Machine-learning estimates, not calculations

1. ferroelectric orthorhombic HfO2, Al on Hf's site next to a vacancy of Hf: ML-estimated HSE06 (remark: shallow levels aren't counted) -2/-3 level relative to the VBM 1.96 eV